A fitted model's guesses for real and hypothetical materials (not simulated directly).

At the ML-r²SCAN level, MgSiTe3(0001) [P-31m] shows an E_surf of 0.0 J m⁻².